Output of a DFT surrogate for known or invented materials (not first-principles results)

With ML-r2SCAN+rVV10, we obtain for BiAuBr6 (space group P-1) an estimated band gap of 1.33 eV.
Calculations on K3LaY2Se6 (space group C2/m) with ML-r2SCAN+rVV10 yield an estimated band gap of 2.41 eV.
With ML-r²SCAN, we obtain for the (30-32) face of Zr6Sn2P (space group P-62m) a surface energy per unit area of 1.73 J m⁻².
Calculations on a neutral Si vacancy in BaSi2S5 (space group Pccn) (Si-rich) with ML-r2SCAN+rVV10 yield a defect formation energy of 3.78 eV.
Calculations on Bi2Ru3Mo2 (space group C2/m) with ML-r²SCAN yield an estimated band gap of 0.00 eV.
With ML-r2SCAN with HSE06 band edges, we obtain for Pt7Cu on c-BN(001) (remark: this method failed a lab check) a Schottky barrier Φn of 3.48 eV.
Calculations on the (211) face of Ni3O (space group Pm-3m) with ML-r²SCAN yield an E_vac − EF of 4.52 eV.
With ML-r2SCAN with HSE06 band edges, we obtain for a Hf4CuSi4/ZnSe(001) Schottky junction (remark: this method failed a lab check) a Schottky barrier Φn of 0.97 eV.